Properties predicted by machine learning for possibly hypothetical materials (not calculations)

1. Cs₃ScSiF₁₀ in Ima2: ML-r2SCAN energy of formation -3.60 eV/atom
2. Sr3CuO2(O2)2 in P21/c: ML-r²SCAN+U hole mass 6.7 m_e
3. Cd₄ZnS₅ in R3m, Hf at the Zn position (HfZn): ML-r²SCAN with HSE06 band edges (remark: further charges may be stable) transition level above valence band (+1/0) 2.11 eV
4. V₆AuZn in Pm3̄: ML-r²SCAN+rVV10 predicted band gap 0.00 eV
5. Ba₂CeAlSe₅ in Cmc2₁, (100) surface, from the bulk band edges: ML-r²SCAN+rVV10 ionization energy 3.90 eV
6. melt-quenched amorphous Al₂O₃–SrO–HfO₂–GeO₂ (29.9 mol% Al₂O₃, 37.7 mol% SrO, 20.8 mol% HfO₂, 11.7 mol% GeO₂): ML-r²SCAN+rVV10 (remark: a learned potential made the glass) formation energy -3.21 eV/atom
7. Ti3Ga on Si(001), with segregated Te: ML-r2SCAN interface energy 0.33 J/m²
8. Ga₀.₆₈₇₅In₀.₃₁₂₅As–Zn₀.₈₇₅Hg₀.₁₂₅S heterointerface, coherently strained to (001)-oriented GaAs: ML-HSE06+SOC (remark: this method failed a lab check) electron barrier from the first layer into the second 0.25 eV
9. melt-quenched amorphous Ga₅₃Zn₁₆S₃₁ (at.%): ML-r²SCAN with HSE06's shift (remark: a learned potential made the glass; this method failed a lab check) predicted Tauc gap 1.16 eV
10. Ca₄Co₃O₁₀ in P2₁/c: ML-r²SCAN, quasi-harmonic to first order mean linear thermal expansion at 300 K by r2SCAN 10.7 10⁻⁶/K
11. MnRhAl in P4/nmm, (101) surface: ML-r2SCAN surface energy 1.97 J/m2
12. Sr₂Ru₂Ga in Immm, (001) surface: an ML model of the study of adsorption in HSE06+D4 (starting from r²SCAN's structures) adsorption energy of H by HSE06+D4 -0.60 eV
13. SrMgNb₄V₆Si₉ in P4/nmm: ML-r2SCAN energy of formation -0.58 eV/atom
14. Y in the Cu matrix (T = 400 K): ML-r2SCAN free energy of segregation to grain boundaries -1.47 eV
15. MgTaO₃ in C2: ML-r²SCAN+rVV10 hole mass 2.44 m_e
16. 4H-SiC–Be₀.₂Ba₀.₈O interface: ML-r²SCAN with hybrid band edges (remark: a learned potential made the glass; this method failed a lab check) electron barrier -0.29 eV
17. Sr₂ZnO₂(SeO₄) in P1̄: ML-HSE06 predicted band gap 3.39 eV
18. Mn₃Sb₂Ir₄Se₆ in Ia3̄d, (110) surface, from the bulk band edges: ML-HSE06 ionization energy 5.15 eV
19. cubic BaO(100) on top of tetragonal Cu₂CdSiTe₄(001): ML-r²SCAN+rVV10 with HSE06 band edges valence offset (film less substrate) -1.28 eV
20. Ca2N on BeTe(001): ML-r²SCAN with HSE06 band edges (remark: this method failed a lab check) electron barrier 1.40 eV
21. Cu₂InVS₄ in Cc: ML-r2SCAN mean electron mass 4.1 m_e
22. amorphous Hf0.5Sn0.5O1.71N0.19 on Si: ML-r²SCAN with hybrid band edges (remark: a learned potential made the glass; this method failed a lab check) electron barrier 0.00 eV
23. KMnInBr₄ in P2₁/m: ML-r²SCAN+U+rVV10 hole mass 1.68 m_e
24. ZnAl2Si in P4/mmm: ML-r2SCAN shear modulus 23.0 GPa
25. Sr3CuMg2Si3 in Cmcm: ML-r2SCAN predicted band gap 0.00 eV
26. melt-quenched amorphous Si₀.₆₉La₀.₂₁Al₀.₁O₀.₅₄N₀.₈₇: ML-r2SCAN (remark: a learned potential made the glass) static dielectric constant 12.2
27. Tb₃MgGe₂ in Cmmm: ML-r2SCAN phonon-limited resistivity at 300 K 64 μΩ cm
28. amorphous Ti54Al23Ta23 oxide: ML-r2SCAN (remark: a learned potential made the glass) static dielectric constant 20.6
29. Ge in Fm3̄m, dilute solid solution of manganese: ML-r2SCAN heat of solution from its element 0.62 eV
30. AlReO₄ in I4₁md, (213) surface: ML-r2SCAN work function 5.41 eV
31. P-3m1 CaMg2Sb2(10-11) on P63/mmc Pm(0001): ML-r²SCAN+rVV10 (remark: this method failed a lab check) work of separation 1.44 J/m²
32. KPF₆ in R3̄: ML-r2SCAN (remark: without LO-TO splitting) top optical phonon 813 cm-1